Learned estimates of DFT results for known or invented materials:

formula  symmetry  system  functional  remark  result
Mo3Si/SiO2 interface  -  -  ML-DFT (r2SCAN)  a learned potential made the glass; this method failed a lab check  EWF 4.12 eV
Ga7AlSb8  F-43m  Mg on Al's site  ML-hybrid DFT (HSE06)  further charges may be stable  charge-state transition level (0/−) referenced to the VBM 0.02 eV
Be2WMnN4  Pmn21  (111) surface  ML-DFT (r2SCAN)  -  surface energy σ 1.44 J m⁻²
KPdBr4  P21/c  -  ML-r²SCAN+rVV10  -  hole effective mass mp* 5.2 m_0